Crystal  Method  Remark  Density [g/cm³]
amorphous In71Sn13Zr10Ge6 oxide  ML-r2SCAN+rVV10  a learned potential made the glass  6.55
non-crystalline Ti0.66Ni0.15P0.19  ML-r2SCAN  a learned potential made the glass  5.14